# Neural-network predictions for real and hypothetical materials

With ML-DFT (r2SCAN), we obtain for Sr<sub>2</sub>Zn<sub>6</sub>Ga<sub>3</sub> (P-62m, hexagonal) an interband ε2 (1 eV) of 38.3.
Calculations on Ba<sub>2</sub>CuUO<sub>6</sub> (I4/mmm, tetragonal) with ML-hybrid DFT (HSE06) yield a reflectance below the gap of 0.125.
With ML-r2SCAN+rVV10 with HSE06 band edges, we obtain for Bi<sub>2</sub>O<sub>3</sub>(010) on top of hexagonal CdSe(11-20) a conduction offset (film less substrate) of 1.14 eV.
Calculations on Ti<sub>4</sub>NiRh (P4/mmm, tetragonal) with ML-DFT (r2SCAN) yield an interband ε2 (0.5 eV) of 59.
With ML-DFT (r2SCAN), we obtain for YRh2Te2 (P4/nmm) a colour CIELAB (L*) of 73.3.
With ML-DFT (r2SCAN), we obtain for LaTa<sub>3</sub>Bi<sub>2</sub>O<sub>12</sub> (C2, monoclinic) a density of 8.77 g/cm³.
With ML-DFT (r2SCAN), we obtain for Ti<sub>2</sub>Fe<sub>9</sub>Ga (P4/mmm, tetragonal) an interband ε2 (1.25 eV) of 40.4.
With ML-r2SCAN+rVV10, we obtain for CrW<sub>3</sub>O<sub>5</sub>F<sub>14</sub> (P1, triclinic) a distance to the next valence band of its spin of 0.024 eV.
Calculations on NiCaF4 (I41md) with ML-r2SCAN+U yield a hole mass (in the ab plane) of 10.7 m_e.
With ML-DFT (r2SCAN), we obtain for the (103) face of Ni<sub>2</sub>Pt<sub>3</sub>Mg (P4/mmm, tetragonal) a tensile surface stress averaged over directions of 2.14 N/m.
Calculations on NaVHf<sub>2</sub>F<sub>11</sub> (P-1, triclinic) with ML-DFT (r2SCAN) yield a log moment slope with log volume of 0.01.
With ML-DFT (r2SCAN), we obtain for Ca<sub>2</sub>RuGa<sub>2</sub> (Immm, orthorhombic) a daylight through a 10 nm film of 32.0 %.